Surrogate-model predictions

* film of TiO2(110) [P42/mnm] on tetragonal Ba2PbO4(110): ML-estimated r2SCAN+rVV10 interface separation energy 1.58 J m⁻²
* film of hexagonal Hf(10-11) on L10 NbIr(110): ML-estimated r2SCAN+rVV10 interface separation energy 5.04 J m⁻²